Machine-learning estimates, not calculations

P63/mmc PdTe(10-10) on I4/m Ti5Se4(100)
functional: ML-predicted r²SCAN+rVV10
work of separation W_sep: 1.1 J m⁻²

hexagonal TaS2(0001) grown on orthorhombic CaAg(001)
functional: ML-predicted r²SCAN+rVV10
work of separation W_sep: 2.1 J m⁻²